Estimated by a model fitted to DFT

formula & space group & system & method & remark & result \\
\hline
diamond-cubic Ge & Fd-3m & substitutional Ga on the Ge sublattice paired with a Fe atom at an interstitial site & estimated HSE06 & - & E_B (neutral) 0.95 eV \\
silicon & - & Lu_Si-F_i complex & ML-estimated HSE06 & - & binding energy for Lu_Si(-1) + F_i(+1) → Lu_Si–F_i(0) 1.23 eV \\
wurtzite GaN & - & Ag atom occupying a Ga site next to O at a N site & estimated HSE06 & shallow levels aren't counted & transition level below conduction band (+1/0) 2.87 eV \\
In2O3 & - & vacancy-assisted Ni on In sites (with V_In) in the -4 charge state, bixbyite & ML-estimated r2SCAN & - & migration barrier 1.92 eV \\
Y2O3 & Ia-3 & B atom at an interstitial site [-1], bixbyite & estimated r2SCAN & - & rate-limiting migration barrier 1.78 eV \\
rock-salt MgO & - & P_Mg-V_O pair & estimated HSE06 & - & neutral complex dissociation energy 1.04 eV \\
HfZrO4 & Pc & nearest-neighbour configuration of Mg occupying one Hf site and an interstitial Li atom, an ordered alloy & ML-estimated HSE06 & - & defect-pair binding energy for Mg_Hf(0) + Li_i(+1) → Mg_Hf–Li_i(+1) 0.7 eV \\
monoclinic ZrO2 & P21/c & nearest-neighbor pair of In replacing a Zr atom and a Hf atom occupying a Zr site & surrogate HSE06 & - & binding energy (positive if they attract) (between neutral defects) -0.02 eV \\
β-Ga2O3 & - & nearest-neighbour configuration of a single C interstitial and Zn on the Ga sublattice & ML-predicted HSE06 & - & equilibrium binding energy at the host's own trapped hole's level 0.58 eV \\
HfO2 & Pca21 & P_O-Ta_Hf complex & ML-HSE06 & shallow levels aren't counted & ε(-4/-5) − E_V 5.84 eV \\
alpha-quartz SiO2 & - & complex of substitutional B on the Si sublattice and Ca replacing a Si atom & ML-predicted HSE06 & shallow levels aren't counted & CBM-referenced depth of ε(+1/0) 6.93 eV \\
zinc-blende GaSb & - & nearest-neighbor pair of silicon on the gallium site and an indium atom occupying a gallium site & estimated HSE06 & - & neutral complex dissociation energy 0.02 eV \\
orthorhombic Si2N2O & - & nearest-neighbor pair of a P_N substitution and Cl in place of one N atom & ML-estimated HSE06 & shallow levels aren't counted & ε(+2/0) above the valence band maximum 3.52 eV \\
In0.5Ga0.5As, with In and Ga in alternate (001) planes (the real alloy is mostly random) & - & interstitial nickel beside sodium replacing an indium atom & ML-HSE06 & - & binding energy, neutral complex from neutral partners 1.64 eV \\
ZB GaAs & - & Li at a site normally held by Ga next to substitutional B on the Ga site & surrogate HSE06 & - & binding energy (positive if they attract) (B_Ga(0) + Li_Ga(-1) → B_Ga–Li_Ga(-1)) 0.14 eV \\
4H-SiC & - & Ni_Si–V_Si complex carrying total charge +1 & ML-predicted HSE06 & - & kinetic barrier to long-range diffusion 5.2 eV \\
zinc-blende SiGe & - & vanadium at an interstitial site paired with a silicon-on-germanium antisite, alloy with ordered site occupancy & ML-HSE & - & binding energy E_b for (Si_Ge-vanadium_i)•• from Si_Ge× + vanadium_i•• (positive if bound) 0.38 eV \\
cuprite Cu2O & - & nearest-neighbour pair of Mg on the Cu sublattice and Li at an interstitial site & ML-estimated HSE06 & - & binding energy with pair and constituents neutral 0.72 eV \\
BN & F-43m & first-neighbour pair formed by Re at a site normally held by B and the Be_B substitutional defect & ML-estimated HSE06 & shallow levels aren't counted & thermodynamic charge transition level (+1/0) from the valence band 3.21 eV \\
tungstenite (WS2) & P63/mmc & Li occupying one W site and N occupying one S site side by side & ML-estimated HSE06 & - & reaction energy gain for Li_W(-1) + N_S(-1) → Li_W–N_S(-2) -0.06 eV \\
theta-Al2O3 & C2/m & C on Al's site next to Sc on Al's site & ML-estimated HSE06 & - & equilibrium binding energy at the valence band's top 0.35 eV \\
alpha-SnO & - & interstitial C next to interstitial H & ML-predicted HSE06 & - & binding energy (attraction positive) for C_i(0) + H_i(+1) → C_i–H_i(+1) 1 eV \\
zinc-blende GaP & - & vacancy of P next to interstitial F & ML-HSE06 & - & binding energy (positive if they attract) (v_P(-1) + F_i(-1) → v_P–F_i(-2)) 0.83 eV \\
HfSiO4 & I41/amd & Fe_Hf substitutional defect adjacent to an interstitial F atom & ML-estimated HSE06 & shallow levels aren't counted & transition level above valence band (+1/0) 0.68 eV \\
rhombohedral LaAlO3 & R-3c & Re on La's site next to Sr on La's site & surrogate HSE06 & - & binding energy of the pair in charge state +2 0.47 eV \\
CaF2 & Fm-3m & O on the F sublattice in the first coordination shell of a single Se atom replacing F & estimated HSE06 & - & binding energy evaluated at the conduction band's bottom -0.06 eV \\
AlN & - & Mn(i)(+1), wurtzite & estimated HSE06 & - & kinetic barrier to long-range diffusion 2.62 eV \\
La2O3 & - & vacancy-assisted Si on O sites (with V_O) carrying total charge 0, hexagonal & ML-r2SCAN & - & energy barrier for diffusion (excluding formation) 2.19 eV \\
ZnS & F-43m & migration of interstitial Mo, zinc-blende, charge +3 & ML-r2SCAN & - & migration barrier 1.36 eV \\
InGaZnO4 & P2/m & W_In-Na_i complex, an ordered alloy & ML-predicted HSE06 & - & Fermi-level-dependent binding energy at mid-gap -0.86 eV \\
cubic BAs & - & Cl on As's site next to a vacancy of As & surrogate HSE06 & shallow levels aren't counted & (+1/0) level measured from the valence band maximum 1.18 eV \\
rutile GeO2 & - & Be_Ge-N_O complex & estimated HSE06 & - & energy lowering upon pairing, Be_Ge(+1) + N_O(+4) → Be_Ge–N_O(+5) 3.94 eV \\